Estimated by a model fitted to DFT

ML-HSE06 predicts that a vacancy of Be next to interstitial Co in wurtzite BeO (remark: shallow levels aren't counted) has a E(-1/-3) − E_VBM of 8.98 eV.
ML-predicted HSE06 predicts that Y substituting for Ga paired with interstitial N in wurtzite GaN (remark: shallow levels aren't counted) has an energy of the +2/+1 transition above the valence band top of 0.46 eV.
ML-estimated HSE06 predicts that Ga on O's site next to Mo on Hf's site in hafnon, HfSiO4 (remark: shallow levels aren't counted) has an energy of the +4/+3 transition above the valence band top of 1.88 eV.
surrogate HSE06 gives substitutional Y on the Ga sublattice paired with a Ga vacancy in β-Ga2O3 (space group C2/m) (remark: shallow levels aren't counted) a thermodynamic -2/-3 level above the valence band of 2.13 eV.
estimated HSE06 gives Ta substituting for Zr with substitutional Mg on the Hf site as its nearest neighbour in HfZrO4 (space group Pc) (an ordered alloy) (remark: shallow levels aren't counted) a ε(-3/-5) − E_V of 5.48 eV.
ML-predicted HSE06 gives the Ga_O-Mn_i complex in θ-Al2O3 (remark: shallow levels aren't counted) a transition level above valence band (0/-1) of 5.31 eV.
ML-estimated HSE06 gives Br on the N site paired with a Fe interstitial in wurtzite AlN (space group P63mc) (remark: shallow levels aren't counted) an energy of the +4/+3 transition above the valence band top of 0.55 eV.
ML-predicted HSE06 predicts that the V_Cu-N_i pair in cuprite Cu2O (remark: shallow levels aren't counted) has a transition level above valence band (+1/0) of 0.76 eV.